Estimated by a model fitted to DFT

crystal	theory	remark	W_sep [J m-2]
rhombohedral Y2C(0001)/cubic Mo3Ge(111) stack	ML-estimated r²SCAN+rVV10	-	2.98
orthorhombic CoGe2(110)/α-Ti3SiC2(0001) stack	ML-estimated r²SCAN+rVV10	-	4.72
tetragonal ZrH2(101)/rhombohedral NaHF2(11-20) stack	ML-estimated r²SCAN+rVV10	this method failed a lab check: work of separation	0.6
tetragonal NbP(103)/trigonal Ac2O3(01-11) stack	ML-estimated r²SCAN+rVV10	this method failed a lab check: work of separation	1.24
tetragonal MnPd(110)/tetragonal CuGaS2(110) stack	ML-estimated r²SCAN+rVV10	this method failed a lab check: work of separation	1.51
P63mc CdBr2(0001) on P4/nmm ThOS(001)	ML-estimated r²SCAN+rVV10	-	0.24
tetragonal Y2BiO2(101)/cubic RuAl(110) stack	ML-estimated r²SCAN+rVV10	-	1.66
Pm-3m YZn(110) on P4/mbm Hf3Si2(100)	ML-estimated r²SCAN+rVV10	-	2.67
P-3m1 MgAl2C2(0001) on I-42m Cu2CdGeSe4(001)	ML-estimated r²SCAN+rVV10	-	0.92
Pnma IrGe(001) on I4/mcm Cr5B3(101)	ML-estimated r²SCAN+rVV10	-	4.31
Pt3Sn(111)/Mo-ended cubic perovskite-type SrMoO3(001) stack	ML-estimated r²SCAN+rVV10	this method has passed no lab check, and failed one on pairs that react	1.86
P6/mmm MgB2(10-11) on P63mc CdSe(10-10)	ML-estimated r²SCAN+rVV10	this method failed a lab check: work of separation	1.13
cubic Mo3Ga(110)/orthorhombic ThS2(011) stack	ML-estimated r²SCAN+rVV10	this method failed a lab check: work of separation	2.51
Fm-3m Pt(110) on P63/mmc Os(0001)	ML-estimated r²SCAN+rVV10	-	4.61
rhombohedral Bi(01-12)/trigonal Pr2O2S(0001) stack	ML-estimated r²SCAN+rVV10	this method failed a lab check: work of separation	0.47
orthorhombic Cu3Sn(100)/cubic RuAl(110) stack	ML-estimated r²SCAN+rVV10	-	3.33